Approximate values: calculated results with some random noise added.

Evaluating the VBO (In0.25Ga0.75As relative to GaAs) for the In0.25Ga0.75As-on-GaAs(001) heterointerface with approximate DFT-r2SCAN gives 0.18 eV.
The VBO (GaAs relative to Ge) that approximate DFT-HSE06 assigns to the interface of GaAs grown on (001) germanium is -0.86 eV.
For reference, the approximate DFT-HSE06 VBO (Si0.5Ge0.5 relative to Si) for the interface of Si0.5Ge0.5 on Si(110) (remark: the alloy is an ordered stand-in) is 0.32 eV.
If you need the VBO (Ge relative to Si) for the interface of Ge on Si(001), approximate DFT-r2SCAN gives about 0.85 eV.
